Estimated by a model fitted to DFT

Pm-3m ScPt3(110) on I4/mmm Pt2Si(112) / ML-estimated r2SCAN+rVV10 / work per unit area to separate the interface into two free surfaces: 4.26 J/m^2
rhombohedral trinickel diselenide (10-11) on a tetragonal Ba2ZnN2(001) substrate / ML-estimated r2SCAN+rVV10 (remark: this method failed a lab check: work of separation) / work per unit area to separate the interface into two free surfaces: 0.94 J/m^2